ML estimates for possibly hypothetical materials.

Crystal, Space group, System, Theory, WF [eV]
SnFe3In12Zr10, P1, (20-1) surface, ML-r²SCAN, 4.16
La5BaS8, I-4, (120) surface, ML-r²SCAN+rVV10, 2.68
Pd3TiSc2, P4/mmm, (213) surface, ML-GGA-PBEsol, 3.62
Hf3Si, P42/n, (211) surface, ML-r²SCAN, 3.76